Please note that all values here are machine-learned estimates of the indicated method's results, not actual calculations or measurements. Some random noise has been added.

Estimated r2SCAN+rVV10 predicts the work of separation (relaxed, with the impurity staying on whichever surface gives the lower energy) for Ni(111) on Hf-terminated orthorhombic perovskite-structured SrHfO3(010) with 0.20 ML of N where the two meet (remark: this method failed a lab check: a work of adhesion's change between two substrates) to be 1.3 J/m².
The estimated r2SCAN meta-GGA data give the relaxed separation energy per unit area for RuAl(110) on B-terminated aluminium diboride-structured ZrB2(0001) with 7.3 Ti atoms per square nanometre where the two meet (remark: not checked against measurements) as about 3.6 J/m².
For reference, the estimated r2SCAN+rVV10 relaxed separation work (lower of the values for leaving the impurity on the film or on the substrate) for the Cu(111)-on-rutile-structured MgF2(100) interface carrying 10.7 atoms of B per square nanometre (remark: this method failed a lab check: a work of adhesion's change between two substrates) is about 0.2 J/m².
Note that the estimated r2SCAN+rVV10 work of separation (relaxed, with the impurity staying on whichever surface gives the lower energy) for the TiN(001)-on-La-terminated X1 oxyorthosilicate-structured La2SiO5(010) interface carrying 8.1 F atoms per square nanometre (remark: this method failed a lab check: a work of adhesion's change between two substrates) is about 1.8 J/m².
Estimated r2SCAN meta-GGA predicts the relaxed work of separation (cost per unit area of detaching the film, with the impurity on the more favourable face) for the Mo(110)/bixbyite-structured Y2O3(110) interface after the addition of 6.3 atoms of O per square nanometre (remark: not checked against measurements) to be 1.1 J/m².
Density functional theory with estimated r2SCAN meta-GGA puts the relaxed adhesion energy (work per area to split the interface, minimized over which surface keeps the impurity) for Cu(111) on shcherbinaite-structured V2O5(001) with 2.4e14 P atoms per square centimetre trapped beneath the film (remark: not checked against measurements) at 0.5 J/m².
The estimated r2SCAN meta-GGA functional places the work of separation (relaxed, with the impurity staying on whichever surface gives the lower energy) for Pb(001) in contact with tugarinovite-structured WO2(111) across an interface containing Mg at a dose of 7.3e14 cm^-2 (remark: not checked against measurements) at 1.1 J/m².
